Surrogate-model predictions

Task: estimate the ML-predicted r²SCAN+rVV10 result for P63/mmc Mg(0001) on Cmcm NbB(010).
Answer: work of separation 2.75 J/m²

Task: estimate the ML-predicted r²SCAN+rVV10 result for Fm-3m Au(111) on Fm-3m K2SiF6(110) (remark: this method failed a lab check: work of separation).
Answer: work of separation 0.31 J/m²

Task: estimate the ML-predicted r²SCAN+rVV10 result for the tetragonal MoO2(101)/YZn(110) interface.
Answer: work of separation 2.95 J/m²

Task: estimate the ML-predicted r²SCAN+rVV10 result for the Ir3Si(101)/LuIr2(111) interface.
Answer: work of separation 4.88 J/m²

Q: What does ML-predicted r²SCAN+rVV10 give for the Cu2GeTe3(010)/Au(110) interface?
A: The work of separation is 1.12 J/m².

Task: estimate the ML-predicted r²SCAN+rVV10 result for the V6C5(0001)/SrTl(111) interface.
Answer: work of separation 2.19 J/m²

Q: What does ML-predicted r²SCAN+rVV10 give for the WN(10-12)/ScSe(100) interface?
A: The work of separation is 2.47 J/m².

Q: What does ML-predicted r²SCAN+rVV10 give for the Ir3Si4(100)/ilmenite-type CaSnO3(01-12) interface (remark: this method failed a lab check: work of separation)?
A: The work of separation is 2.36 J/m².

Task: estimate the ML-predicted r²SCAN+rVV10 result for the Ta(110)/t-HfO2(100) interface (remark: this method failed a lab check: work of separation).
Answer: work of separation 2.1 J/m²

Task: estimate the ML-predicted r²SCAN+rVV10 result for Ca(111)/N-terminated Ta2N(−12−11) (remark: this method has passed no lab check, and failed one on pairs that react).
Answer: work of separation 1.99 J/m²

Q: What does ML-predicted r²SCAN+rVV10 give for the Ti6O(10-10)/Os(10-11) interface?
A: The work of separation is 5.74 J/m².

Q: What does ML-predicted r²SCAN+rVV10 give for the Ag2ZnSnS4(001)/NaScO2(0001) interface?
A: The work of separation is 1.21 J/m².

Q: What does ML-predicted r²SCAN+rVV10 give for P42/mnm RuO2(100) on Pbca ZnAs(010) (remark: this method failed a lab check: work of separation)?
A: The work of separation is 1.52 J/m².

Task: estimate the ML-predicted r²SCAN+rVV10 result for the YNi2(111)/Mo(110) interface.
Answer: work of separation 3.54 J/m²

Q: What does ML-predicted r²SCAN+rVV10 give for the TaRu(110)/YMg(111) interface?
A: The work of separation is 2.87 J/m².

Task: estimate the ML-predicted r²SCAN+rVV10 result for the Co2MnSi(110)/Sr2ZnN2(001) interface (remark: this method failed a lab check: work of separation).
Answer: work of separation 1.06 J/m²